A fitted model's guesses (not simulated directly).

According to ML-r2SCAN+rVV10 shifted to the HSE06 gap, Rb₄Pu₂AuSeBr₅F₈ in P1̄, #2 has a photovoltaic efficiency limit of a 0.5 μm film from direct optical transitions of 22 %.
According to ML-r2SCAN and r2SCAN+rVV10, Ni3P2Se8 in P-3m1 has a highest infrared-active longitudinal optical mode frequency of 541 cm⁻¹.
According to ML-r2SCAN meta-GGA, La₈NiSn₂ in C2/m, #12 has a largest on-site spin moment (sphere-integrated) of 0.2 Bohr magnetons.
According to ML-r2SCAN meta-GGA, Sc₄MnZn₃ in Im3̄m, #229 has a magnetic energy difference ΔE = E_other − EFM (lowest-energy other order) of 12 meV per magnetic atom.